Machine-learning estimates, not calculations

cubic TiRu(111)/cubic Rb2O(111) / ML-r2SCAN+rVV10 (remark: this method failed a lab check: work of separation) / work of separation (WoS) 0.82 J m⁻²
α-Pt2Si(100)/orthorhombic BaNb2O6(021) / ML-r2SCAN+rVV10 (remark: this method failed a lab check: work of separation) / work of separation (WoS) 0.74 J m⁻²
orthorhombic NiSi(111)/antifluorite Li2O(111) / ML-r2SCAN+rVV10 (remark: this method failed a lab check: work of separation) / work of separation (WoS) 1.31 J m⁻²
trigonal Ni2In3(10-10)/orthorhombic TlF(100) / ML-r2SCAN+rVV10 (remark: this method failed a lab check: work of separation) / work of separation (WoS) 0.56 J m⁻²